{"formula": "rhombohedral La4Ti3O12(10-14)/orthorhombic LaGaO3(001), lattice match 2", "xc": "ML-r2SCAN+rVV10", "remark": "this method failed a lab check", "interfacial work of separation [J/m²]": 1.84}
{"formula": "cubic Laves phase LuIr2(100)/tetragonal Mo2B(101)", "xc": "ML-r2SCAN+rVV10", "remark": "this method failed a lab check", "interfacial work of separation [J/m²]": 4.93}
{"formula": "cubic SrTl(110)/tetragonal Bi2OS2(001)", "xc": "ML-r2SCAN+rVV10", "remark": "this method failed a lab check", "interfacial work of separation [J/m²]": 1.03}
{"formula": "orthorhombic ZnAs(010)/full-Heusler Co2MnGe(110)", "xc": "ML-r2SCAN+rVV10", "remark": "this method failed a lab check", "interfacial work of separation [J/m²]": 2.09}
{"formula": "P-6m2 TaN(10-10) on Cmcm Ta3N5(001)", "xc": "ML-r2SCAN+rVV10", "remark": "this method failed a lab check", "interfacial work of separation [J/m²]": 1.55}
{"formula": "I4/mmm Pt2Si(101) on P63/mmc WSe2(0001)", "xc": "ML-r2SCAN+rVV10", "remark": "this method failed a lab check", "interfacial work of separation [J/m²]": 0.67}
{"formula": "Ia-3d Y3Al5O12(110) on R-3m CuGaO2(11-20)", "xc": "ML-r2SCAN+rVV10", "remark": "this method failed a lab check", "interfacial work of separation [J/m²]": 1.96}
{"formula": "Pm-3m Pd3Sn(100) on Cmcm Y3Ge4(001)", "xc": "ML-r2SCAN+rVV10", "remark": "this method failed a lab check", "interfacial work of separation [J/m²]": 3.66}
{"formula": "P63/mmc Sr(0001) on R-3 YI3(0001)", "xc": "ML-r2SCAN+rVV10", "remark": "this method failed a lab check", "interfacial work of separation [J/m²]": 0.61}
{"formula": "cubic CaSe(100)/tetragonal TiAl(101)", "xc": "ML-r2SCAN+rVV10", "remark": "this method failed a lab check", "interfacial work of separation [J/m²]": 1.01}
{"formula": "orthorhombic LaYO3(100)/tetragonal CuInS2(110)", "xc": "ML-r2SCAN+rVV10", "remark": "this method failed a lab check", "interfacial work of separation [J/m²]": 1.21}
{"formula": "cubic CuI(110)/tetragonal AlInAs2(112) [zincblende (110)]", "xc": "ML-r2SCAN+rVV10", "remark": "this method failed a lab check", "interfacial work of separation [J/m²]": 0.93}
{"formula": "tetragonal TaO2(100)/mullite-type Bi2Al4O9(100)", "xc": "ML-r2SCAN+rVV10", "remark": "this method failed a lab check", "interfacial work of separation [J/m²]": 0.31}
{"formula": "face-centered cubic Rh(100)/tetragonal Ga2AsP(100) [zincblende (110)], lattice match 2", "xc": "ML-r2SCAN+rVV10", "remark": "this method failed a lab check", "interfacial work of separation [J/m²]": 3.59}
{"formula": "cubic GaP(110)/tetragonal Ta3B2(100)", "xc": "ML-r2SCAN+rVV10", "remark": "this method failed a lab check", "interfacial work of separation [J/m²]": 3.21}
{"formula": "P3221 SiO2(01-11) on Pnma As2Se3(100)", "xc": "ML-r2SCAN+rVV10", "remark": "this method failed a lab check", "interfacial work of separation [J/m²]": 0.60}